Machine-learning estimates, not calculations

ML-estimated HSE06 predicts that the Ni_Hf-Si_Hf pair in HfO2 [Pca21] (remark: shallow levels aren't counted) has a ε(0/-2) above the valence band maximum of 1.75 eV.